| formula | symmetry | system | method | remark | ε(+/0) − Ev [eV] |
|---|---|---|---|---|---|
| potassium hexaiodotellurate(IV) | P21/c, monoclinic | point defect H_i | ML-r²SCAN+rVV10 with HSE06 band edges | further charges may be stable | 1.18 |
| BeCd2S3 | Imm2, orthorhombic | point defect Cd_i | ML-r²SCAN+rVV10 with HSE06 band edges | further charges may be stable | 2.33 |
| ScCuBaTe2Se | Cmcm, orthorhombic | point defect I_Te | ML-r²SCAN+rVV10 with HSE06 band edges | further charges may be stable | 0.96 |
| palladium(II) selenite | C2/m, monoclinic | point defect F_O | ML-r²SCAN+rVV10 with HSE06 band edges | further charges may be stable | 1.23 |
| ErNaP2S6 | P-1, triclinic | point defect Vac_S | ML-DD-RSH-CAM | further charges may be stable; 4f levels left out | 1.07 |
| ordered Ga1.75Al0.25O3 | P-1, triclinic | point defect Ti_Al | ML-DD-RSH-CAM | further charges may be stable | 4.38 |
| ScRbCs2F6 | Fm-3m, cubic | point defect Vac_Rb | ML-DD-RSH-CAM | further charges may be stable | 2.48 |
| gallium monoarsenide | F-43m, cubic | point defect Mg_As | ML-HSE | further charges may be stable | 0.67 |